Surrogate-model predictions

crystal  symmetry  case  method  complex binding energy for Fermi level in the middle of the gap (positive means attraction) [eV]
4H-SiC  P63mc  P dopant on a C site paired with a Si-site vacancy  ML-estimated HSE06  2.44